Estimates, from a fitted model

Pr0.56Nd0.44Al2 (Fd-3m) -> ML-estimated lattice constant: 9.94 angstroms
K0.15Ga3Cu0.85P2Se2 -> ML-estimated volume per atom: 21.5 Å^3
K3DyP2 -> ML-estimated temperature of fusion: 1154 K
Pnma NaFe0.17Sn1.83O4 -> ML-estimated band-gap energy: 2.8 eV
BaNd2CdTe5 -> ML-estimated band-gap energy: 1.7 eV
NaPAgS3 -> ML-estimated volume per atom: 21.6 Å^3
ordered Cs0.5K0.5S (R-3m) -> ML-estimated lattice parameter c: 5.88 angstroms
Ni2Hg3Pd -> ML-estimated compression modulus: 134 GPa
I-42d Cu0.413Ag0.177Ga0.575Ge0.42S2 -> ML-estimated band-gap energy: 2.3 eV
SrMnWO6 -> ML-estimated optical refractive index: 2.00
CuAl0.1Ga0.9Te2 -> ML-estimated band-gap energy: 1.3 eV
RbSb3O5 -> ML-estimated formation energy: -1.59 eV/atom
TiCu2Se4 -> ML-estimated band-gap energy: 0.12 eV
Lu3Al4Cu8Au3 -> ML-estimated lattice thermal conductivity: 2.55 W/mK
Pnma RbErSiS4 -> ML-estimated band-gap energy: 3.8 eV
Rb2Tl2S4 (P21/c) -> ML-estimated highest phonon frequency: 359 cm-1